Surrogate-model predictions

With estimated r2SCAN+rVV10, we obtain for a film of V (100) [Im-3m] on Be (10-11) [P6_3/mmc] a work of separation of 3.53 J/m².